A fitted model's guesses (not calculations):

[ML-r2SCAN meta-GGA] CaPdAuGa2 (P4/nmm, #129): states at Fermi level with spin-orbit coupling = 0.417 per eV per atom
[ML-r2SCAN meta-GGA] Ba5ZnIn4 (P4/mmm, #123): states at Fermi level with spin-orbit coupling = 0.645 per eV per atom
[ML-r2SCAN meta-GGA] Fe8SnPd10Au3 (P-6m2): states at Fermi level with spin-orbit coupling = 0.551 per eV per atom
[ML-r2SCAN meta-GGA] KZrAs2 (I-4m2): states at Fermi level with spin-orbit coupling = 0.447 per eV per atom